Estimates for ideal, clean interfaces

With ML-predicted r2SCAN+rVV10, we obtain for P63/mmc SrAgP(10-12) on I4/mmm K2UO4(001) a work of separation of 0.58 J/m².

With ML-predicted r2SCAN+rVV10, we obtain for Co(10$\bar{1}$1) [P6$_3$/mmc]/NbN(100) [Fm$\bar{3}$m] a work of separation of 2.86 J/m².